crystal & functional & remark & valence offset (film less substrate) [eV] \\
\hline
monoclinic Ca$_3$V$_2$O$_8$(11-2) on a rhombohedral KPrTe$_2$(10-14) substrate & ML-r²SCAN+rVV10 with HSE06 band edges & 4f levels left out & -3.47 \\
F-43m AlSb(110) on P213 RuSi(110) & ML-r²SCAN+rVV10 with HSE06 band edges & - & -0.60 \\
P-62m SrP(10-10) on P63/mmc MoTe2(0001), fit 2 & ML-r²SCAN+rVV10 with HSE06 band edges & - & 0.56 \\
hexagonal Li$_3$As(0001) on a trigonal Pd$_3$P$_2$S$_8$(0001) substrate & ML-r²SCAN+rVV10 with HSE06 band edges & - & 2.02 \\
cubic RuSi(100) on a hexagonal BN(0001) substrate & ML-r²SCAN+rVV10 with HSE06 band edges & - & 2.46 \\
orthorhombic perovskite NaMgF$_3$(101) on a cubic PbTe(100) substrate & ML-r²SCAN+rVV10 with HSE06 band edges & - & -5.39 \\
fluorite ThO$_2$(110) on a rhombohedral RbYS$_2$(10-14) substrate & ML-r²SCAN+rVV10 with HSE06 band edges & - & -1.81 \\
tetragonal Ba$_2$ZnN$_2$(001) on a chalcopyrite ZnSnSb$_2$(110) substrate & ML-r²SCAN+rVV10 with HSE06 band edges & - & -0.22 \\
tetragonal CdSnP$_2$(101) on a tetragonal AlInP$_2$(100) [zincblende (110)] substrate & ML-r²SCAN+rVV10 with HSE06 band edges & - & 0.46 \\
trigonal Se(10-10) on a cubic SnF$_3$(100) substrate & ML-r²SCAN+rVV10 with HSE06 band edges & - & 2.15 \\
monoclinic ScTaO$_4$(010) on a cubic BaSnO$_3$(110) substrate & ML-r²SCAN+rVV10 with HSE06 band edges & - & -0.12 \\
cubic MgS(100) on a cubic K$_2$Pt(111) substrate & ML-r²SCAN+rVV10 with HSE06 band edges & - & -1.67 \\
monoclinic MnPS$_3$(001) on a trigonal HfS$_2$(0001) substrate & ML-r²SCAN+rVV10 with HSE06 band edges & - & -0.01 \\
cubic SrF$_2$(111) on a trigonal SrSb$_2$O$_6$(11-20) substrate & ML-r²SCAN+rVV10 with HSE06 band edges & - & -1.52 \\
trigonal MgCl$_2$(0001) on a trigonal La$_2$O$_3$(01-11) substrate, fit 2 & ML-r²SCAN+rVV10 with HSE06 band edges & - & -3.20 \\
rhombohedral AlF$_3$(11-20) on a hexagonal CdS(10-10) substrate & ML-r²SCAN+rVV10 with HSE06 band edges & - & -5.66 \\
cubic CdSe(110) on a rhombohedral BaTiF$_6$(01-12) substrate & ML-r²SCAN+rVV10 with HSE06 band edges & - & 4.63 \\
sulvanite-type Cu$_3$VSe$_4$(110) on an orthorhombic SrBi$_2$Ta$_2$O$_9$(110) substrate, fit 3 & ML-r²SCAN+rVV10 with HSE06 band edges & - & 2.36 \\
Fm-3m LiI(110) on Pm-3m RbCaF3(100) & ML-r²SCAN+rVV10 with HSE06 band edges & - & 4.06 \\
cubic NaF(100) on a monoclinic Li$_3$TaO$_4$(010) substrate & ML-r²SCAN+rVV10 with HSE06 band edges & - & -2.19 \\
monoclinic BiO$_2$(111) on a cubic Rb$_2$TeCl$_6$(111) substrate, fit 3 & ML-r²SCAN+rVV10 with HSE06 band edges & - & -0.84 \\
orthorhombic LaInO$_3$(100) on an orthorhombic BiInO$_3$(100) substrate & ML-r²SCAN+rVV10 with HSE06 band edges & - & -0.63 \\
tetragonal CuInSe$_2$(110) on a tetragonal WO$_3$(001) substrate & ML-r²SCAN+rVV10 with HSE06 band edges & - & 1.83 \\
cubic GeTe(110) on a cubic RuSi(110) substrate & ML-r²SCAN+rVV10 with HSE06 band edges & - & 0.16 \\